Neural-network predictions for known or invented materials.

ML-r2SCAN meta-GGA predicts that the (001) facet of tetragonal Bi1 Ho2 O2 (space group I4/mmm, tetragonal) has a surface formation energy of 1.05 J m-2.